Properties predicted by machine learning for possibly hypothetical materials (not first-principles results).

Within ML-r²SCAN+rVV10 shifted to the HSE06 gap, Ca2YAl8Au3S17 (space group Pmn21) is found to have an optical absorption edge at 1 μm⁻¹ (direct transitions only) of 3.40 eV.

ScGa3C3 (scandium gallium carbide) (space group P63/mmc) was studied in ML-r²SCAN shifted to the HSE06 gap, where its optical absorption edge at 1 μm⁻¹ (direct transitions only) equals 2.06 eV.

Within ML-r²SCAN+U shifted to the HSE06 gap, Pb2CeFeO6 (space group R3) is found to have an optical absorption edge at 1 μm⁻¹ (direct transitions only) of 1.92 eV.

LaCuPI (space group R-3m) was studied in ML-r²SCAN+rVV10 shifted to the HSE06 gap, where its optical absorption edge at 1 μm⁻¹ (direct transitions only) equals 1.87 eV.

Within ML-r²SCAN+rVV10 shifted to the HSE06 gap, C6H15BrN2O4 (space group P21) is found to have an optical absorption edge at 1 μm⁻¹ (direct transitions only) of 6.61 eV.

Within ML-r²SCAN+U shifted to the HSE06 gap, Y2Al2Ni6AgO13 (space group P21/c) is found to have an optical absorption edge at 1 μm⁻¹ (direct transitions only) of 1.41 eV.

Within ML-r²SCAN shifted to the HSE06 gap, Nb8Ag3Sn12Rh12Au (space group C2) is found to have an optical absorption edge at 1 μm⁻¹ (direct transitions only) of 1.26 eV.

Within ML-r²SCAN+rVV10 shifted to the HSE06 gap, Ba2PaTl2Se5 (barium protactinium thallium selenide) (space group C2/m) is found to have an optical absorption edge at 1 μm⁻¹ (direct transitions only) of 2.67 eV.

DyBi3O6 (dysprosium bismuth oxide) (space group Ccc2) was studied in ML-r²SCAN shifted to the HSE06 gap, where its optical absorption edge at 1 μm⁻¹ (direct transitions only) equals 3.39 eV.

Within ML-r²SCAN+rVV10 shifted to the HSE06 gap, TlGdTeS (space group Pnma) is found to have an optical absorption edge at 1 μm⁻¹ (direct transitions only) of 2.13 eV.

BaMn3S4 (space group R-3m) was studied in ML-r²SCAN+rVV10 shifted to the HSE06 gap, where its optical absorption edge at 1 μm⁻¹ (direct transitions only) equals 2.98 eV.

Within ML-r²SCAN shifted to the HSE06 gap, LiCdF3 (lithium cadmium fluoride) (space group Pnma) is found to have an optical absorption edge at 1 μm⁻¹ (direct transitions only) of 6.68 eV.

BaBeSbF (space group R3m) was studied in ML-r²SCAN+rVV10 shifted to the HSE06 gap, where its optical absorption edge at 1 μm⁻¹ (direct transitions only) equals 2.21 eV.

Within ML-r²SCAN+U shifted to the HSE06 gap, Cu2ZnF8 (copper zinc fluoride) (space group P21/c) is found to have an optical absorption edge at 1 μm⁻¹ (direct transitions only) of 3.30 eV.

Rb7Na7SrSiMo7F48 (space group P312) was studied in ML-r²SCAN shifted to the HSE06 gap, where its optical absorption edge at 1 μm⁻¹ (direct transitions only) equals 4.49 eV.

CaInFeF6 (space group P312) was studied in ML-r²SCAN shifted to the HSE06 gap, where its optical absorption edge at 1 μm⁻¹ (direct transitions only) equals 3.19 eV.